Learned estimates of DFT results:

When the interface between Ru(0001) and WSi2(110) (molybdenum disilicide type) is calculated with ML-r2SCAN+rVV10 (remark: this method failed a lab check), the work of separation is 5.19 J/m².

We ran ML-r2SCAN with HSE06 band edges on Pt5Ga3 on AlGaN2(0001) (remark: this method failed a lab check) and found that its electron barrier is 2.06 eV.

We ran ML-r2SCAN meta-GGA on the (1-21) surface of Ca9Y3Ag3Sb12As4Au9 (P-1) (from the bulk band edges) and found that its ionization potential is 4.35 eV.

We ran ML-DD-RSH-CAM on Br on Se's site in MgSe (P63mc) (remark: further charges may be stable) and found that its transition level above valence band (+1/0) is 4.36 eV.

When NaAg3Hf2O6 (P1) is calculated with ML-r2SCAN meta-GGA, the electronic permittivity is 4.88.

When Fe in dilute solid solution in fcc Pd is calculated with ML-r2SCAN meta-GGA, the heat of solution from its element is -0.81 eV.

When a trigonal ZnHfTeO6(20-21) slab (P-31c, trigonal) (from the bulk band edges) is calculated with ML-HSE06 hybrid DFT, the ionization potential is 8.60 eV.

We ran ML-r2SCAN+rVV10 on Pmmn CuTe(001) on P63/m Si3N4(10-10) (remark: this method failed a lab check) and found that its work of separation is 0.49 J/m².

We ran ML-r2SCAN meta-GGA on a-As0.14Sb0.6Te0.26 (remark: a learned potential made the glass) and found that its static dielectric constant is 41.8.

We ran ML-HSE06 hybrid DFT on C8H6O5Pb (P21/c) and found that its electronic permittivity is 3.20.

When amorphous Si57La32Y11 oxide is calculated with an ML model of a learned potential, the density is 4.05 g/cm³.

We ran ML-r2SCAN+rVV10 with HSE06 band edges on the Ti(10-11)–ML α-In2Se3 (tetrahedral In down) interface (remark: this method failed a lab check) and found that its electron barrier is 0.44 eV.

When a Nb antisite on the Cu site in tetragonal Cu6NbVTe8 (P-42m, tetragonal) is calculated with ML-r2SCAN+rVV10 with HSE06 band edges (remark: further charges may be stable), the transition level above valence band (0/-1) is 1.07 eV.

We ran ML-r2SCAN meta-GGA on Ba3AgPd2O7 (P63/m) and found that its shear modulus is 36.8 GPa.

We ran ML-HSE06 + spin-orbit coupling on In0.5Ga0.5As0.0625Sb0.9375/In0.5Al0.5P on InP(001) (remark: this method failed a lab check) and found that its electron barrier from the first layer into the second is 0.04 eV.

When β-Al1.5In0.5O3/β-Al0.25In0.25Ga1.5O3 on β-Al1.25In0.5Ga0.25O3(010) is calculated with an ML model of a dielectric-dependent hybrid + spin-orbit coupling (remark: this method failed a lab check), the electron barrier from the first layer into the second is -0.81 eV.

We ran ML-r2SCAN meta-GGA on tetragonal Ba4Ag3Au (P4/mmm, tetragonal) and found that its predicted band gap is 0.00 eV.

When the Pt3Si/ZnS(001) interface is calculated with ML-r2SCAN meta-GGA, the interface energy is 1.10 J/m².

We ran ML-r2SCAN+rVV10 on a monoclinic AlIBr2(100) slab (C2/m, monoclinic) and found that its surface energy is 0.09 J/m².

We ran ML-r2SCAN meta-GGA on an amorphous SiO2/HfO2 stack with an oxide layer whose cations are 50% lanthanum and 50% uranium (remark: a learned potential made the glass; this method failed a lab check; the HfO2 is largely crystalline) and found that its threshold shift is -0.327 V.

When tetragonal BaBi2Al4O12 (I4/m, tetragonal) is calculated with ML-r2SCANh, the formation energy is -2.46 eV per atom.

When orthorhombic AgFeSbO6 (C222, orthorhombic) is calculated with ML-r2SCAN meta-GGA (remark: without LO-TO splitting), the highest zone-center phonon frequency is 688 cm⁻¹.

When a Tl-on-Pb substitution in palmierite (K2Pb(SO4)2) is calculated with ML-DD-RSH-CAM (remark: further charges may be stable), the transition level above valence band (0/-1) is 2.67 eV.

When hexagonal La3GaMnS7 (P6_3, hexagonal) is calculated with ML-r2SCAN meta-GGA, the mean electron effective mass is 4.9 electron masses.